1. La2Au4Al5 (Fmmm, orthorhombic): ML-r²SCAN interband ε2 (1.25 eV) 32.6
2. Mg4TiNi2IrPd6 (Cmmm, orthorhombic): ML-r²SCAN predicted band gap with spin-orbit coupling 0.00 eV
3. MgCuGe (P63mc, hexagonal): ML-r²SCAN unscreened plasma energy of free electrons 6.07 eV
4. LaRuTe (Pnma, orthorhombic): ML-r²SCAN permittivity at 633 nm (ε1) 9.1